Estimates for ideal, clean interfaces

When the Cd(0001)/β-silicon nitride-type Si<sub>3</sub>N<sub>4</sub>(0001) interface is calculated with ML-predicted r2SCAN+rVV10 (remark: this method failed its lab check), the reversible work per unit area to separate the interface into two free surfaces is 0.9 J m-2.
When Pm-3m LiTl(110) on Pbam Pb3O4(100) is calculated with ML-predicted r2SCAN+rVV10 (remark: this method failed a lab check: work of separation), the work per unit area to separate the interface into two free surfaces is 1.8 J m-2.
When a film of F-43m AlAs(100) on P6<sub>3</sub>/mmc LaSeF(10-10) is calculated with ML-predicted r2SCAN+rVV10, the work per unit area to separate the interface into two free surfaces is 1.2 J m-2.
When P63/mmc Zr2InN(0001) on Pnnm CrB4(001) is calculated with ML-predicted r2SCAN+rVV10, the work per unit area to separate the interface into two free surfaces is 4.7 J m-2.
When a film of P6<sub>3</sub>/mmc Co(10-11) on Cmc2<sub>1</sub> Ge<sub>2</sub>ON<sub>2</sub>(100) is calculated with ML-predicted r2SCAN+rVV10 (remark: this method failed a lab check: work of separation), the work per unit area to separate the interface into two free surfaces is 2.5 J m-2.
We ran ML-predicted r2SCAN+rVV10 on a film of Pm-3m ThRh<sub>3</sub>(100) on P6<sub>3</sub>/mmc LaSeF(10-10) (remark: this method failed a lab check: work of separation) and found that its work per unit area to separate the interface into two free surfaces is 0.9 J m-2.
We ran ML-predicted r2SCAN+rVV10 on a film of Pnnm OsP<sub>2</sub>(010) on I-42m NiSi<sub>3</sub>P<sub>4</sub>(102) and found that its work per unit area to separate the interface into two free surfaces is 2.5 J m-2.
When a film of Cmcm V<sub>2</sub>B<sub>3</sub>(010) on F-43m ScNiSb(110) is calculated with ML-predicted r2SCAN+rVV10 (remark: this method failed a lab check: work of separation), the work per unit area to separate the interface into two free surfaces is 3.1 J m-2.